Learned estimates of DFT results for known or invented materials (not first-principles results)

According to ML-r2SCAN, CuMn₂Os₄ intermetallic in I4₁/amd has a formation energy of 0.10 eV per atom.